By comparison, the ML-estimated Debye temperature of cubic Zn8Ga5 (I-43m, cubic) is 391 K.

% Bi2I5: ML-estimated formation enthalpy = -0.43 eV/atom